Estimates for ideal, clean interfaces

Q: What does surrogate r²SCAN+rVV10 give for Fm-3m TaC(100) on R-3m BaSiF6(11-20) (remark: this method failed a lab check: work of separation)?
A: The work of separation is 0.53 J/m^2.

Q: What does surrogate r²SCAN+rVV10 give for a P2/c InTaO4(010)/P2/c Lu2WO6(101) junction?
A: The work of separation is 2.31 J/m^2.

Q: What does surrogate r²SCAN+rVV10 give for an I4/mmm TiH2(112)/R3c BiAlO3(11-20) junction (remark: this method failed a lab check: work of separation)?
A: The work of separation is 2.26 J/m^2.

Task: estimate the surrogate r²SCAN+rVV10 result for a P6/mmm LaCu2(10-11)/Cmcm TaB(001) junction.
Answer: work of separation 3.09 J/m^2